Ti$_2$Ir$_3$Ni (#194) / ML-DFT-r2SCAN / imaginary part of the dielectric constant due to interband transitions at 1.25 eV 45.4
Sc6(AlO3)5F3 (P63/m) / ML-DFT-r2SCAN / dE_g/dP 16 meV/GPa